Task: estimate the ML-r2SCAN+U shifted to the HSE06 gap result for V2O4F (C2/m).
Answer: refractive index along the c axis at 589 nm 2.37